an ML model of the study of adsorption in HSE06+D4 (starting from r²SCAN's structures) predicts that the (110) surface of Pt5Sc2 [C2/c] has an adsorption energy of NH3 by HSE06+D4 of -1.30 eV. ML-RPBE gives a (1 0 1) slab of Sc2Pt3Sn5 [Ibam] an adsorption energy of S by RPBE of -1.27 eV. ML-r²SCAN gives a (2 1 0) slab of Ga3AlP4 [P-43m] an adsorption energy of NH3 by r2SCAN of -1.30 eV. ML-RPBE predicts that a (0001) slab of Ba2Au12Ga7 [P-3] has an adsorption energy of O by RPBE of 0.28 eV.